Estimated by a model fitted to DFT

1. alumina (C2/m), Fe_{i} migration, θ-phase, neutral charge state: ML-predicted HSE06 migration barrier 0.16 eV
2. aluminum nitride, phosphorus dopant on an aluminum site next to a cobalt interstitial defect (P_{Al}–Co_{i}): ML-predicted HSE06 (remark: shallow levels aren't counted) (0/+) defect level above the top of the valence band 4.12 eV
3. carbon (Fd-3m), O_{i} migration, diamond-cubic, 2- charge state: ML-predicted r2SCAN migration barrier 2.8 eV
4. ferroelectric orthorhombic hafnium oxide, calcium dopant on a hafnium site next to a lithium dopant on a hafnium site (Ca_{Hf}–Li_{Hf}): ML-estimated HSE06 pair binding energy (neutral pair from neutral constituents, positive means attraction) 1.38 eV
5. alpha-quartz SiO2 (P3221), As on O's site next to interstitial Li: ML-predicted HSE06 (remark: shallow levels aren't counted) (2+/3+) defect level above the top of the valence band 0.58 eV
6. Si (Fd-3m), Ru migration by the interstitial mechanism, diamond-cubic, charge +1: surrogate HSE06 migration barrier 1.01 eV
7. 4H-SiC (P63mc), Sn on Si's site next to interstitial O: ML-predicted HSE06 (remark: shallow levels aren't counted) (2−/0) defect level above the top of the valence band 2.38 eV
8. monoclinic zirconia, arsenic dopant on an oxygen site next to a fluorine dopant on an oxygen site (As_{O}–F_{O}): ML-HSE06 pair binding energy ((As_{O}–F_{O})^6+ formed from As_{O}^5+ + F_{O}^+, positive means attraction) -0.47 eV
9. anatase titanium dioxide (I4_1/amd), iron dopant on a titanium site next to a beryllium interstitial defect (Fe_{Ti}–Be_{i}): surrogate HSE06 pair binding energy (E_F at the CBM, positive means attraction) 0.73 eV
10. c-indium oxide, calcium dopant on an indium site next to a zinc dopant on an indium site (Ca_{In}–Zn_{In}): ML-predicted HSE06 pair binding energy ((Ca_{In}–Zn_{In})^- formed from Ca_{In}^- + Zn_{In}^0, positive means attraction) 0.36 eV
11. cubic Y2O3 (Ia-3), Se on O's site next to Ti on Y's site: ML-HSE06 pair binding energy ((Se_{O}–Ti_{Y})^- formed from Se_{O}^0 + Ti_{Y}^-, positive means attraction) 0.96 eV
12. h-BN (P63/mmc), F on N's site next to Ta on B's site: estimated HSE06 (remark: shallow levels aren't counted) (2−/−) defect level above the top of the valence band 5.17 eV
13. ordered Hf0.5Zr0.5O2 (Pc), manganese dopant on a zirconium site next to a carbon interstitial defect (Mn_{Zr}–C_{i}), an ordered alloy: ML-HSE06 (remark: shallow levels aren't counted) (5−/4−) defect level above the top of the valence band 4.86 eV
14. IGZO (P2/m), aluminum dopant on an indium site next to a nitrogen dopant on an oxygen site (Al_{In}–N_{O}), an ordered alloy: ML-predicted HSE06 (remark: shallow levels aren't counted) (0/4+) defect level above the top of the valence band 1.21 eV
15. gallium nitride, lanthanum dopant on a gallium site next to a nitrogen monovacancy (La_{Ga}–V_{N}): ML-HSE06 pair binding energy (E_F at the CBM, positive means attraction) 1.39 eV
16. zinc-blende Si0.5Ge0.5, phosphorus dopant on a silicon site next to a manganese interstitial defect (P_{Si}–Mn_{i}), an ordered alloy: ML-HSE06 (remark: shallow levels aren't counted) (+/2+) defect level above the top of the valence band 0.44 eV
17. zinc sulfide (F-43m), Mo_{i} migration, zinc-blende, 4+ charge state: estimated r2SCAN migration barrier 1.51 eV
18. magnesium oxide, boron dopant on a magnesium site next to a manganese interstitial defect (B_{Mg}–Mn_{i}): estimated HSE06 pair binding energy ((B_{Mg}–Mn_{i})^5+ formed from B_{Mg}^+ + Mn_{i}^4+, positive means attraction) 0.27 eV
19. rutile germanium dioxide (P4_2/mnm), arsenic dopant on an oxygen site next to a tin dopant on a germanium site (As_{O}–Sn_{Ge}): ML-predicted HSE06 pair binding energy ((As_{O}–Sn_{Ge})^3+ formed from As_{O}^3+ + Sn_{Ge}^0, positive means attraction) 0.24 eV
20. wurtzite ZnO (P63mc), P on O's site next to interstitial Mn: ML-HSE06 (remark: shallow levels aren't counted) (0/+) defect level below the bottom of the conduction band 0.29 eV
21. 2H-tungsten disulfide, chlorine dopant on a sulfur site next to a sulfur monovacancy (Cl_{S}–V_{S}): estimated HSE06 (remark: shallow levels aren't counted) (−/0) defect level above the top of the valence band 1.28 eV
22. indium phosphide, aluminum dopant on an indium site next to a tungsten dopant on an indium site (Al_{In}–W_{In}): estimated HSE06 pair binding energy (E_F at midgap, positive means attraction) -0.04 eV
23. beta-silicon nitride, boron dopant on a silicon site next to a carbon dopant on a nitrogen site (B_{Si}–C_{N}): ML-estimated HSE06 pair binding energy ((B_{Si}–C_{N})^0 formed from B_{Si}^- + C_{N}^+, positive means attraction) 1.58 eV
24. diamond-cubic Ge (Fd-3m), B on Ge's site next to interstitial C: ML-estimated HSE06 pair binding energy (E_F at midgap, positive means attraction) 1.1 eV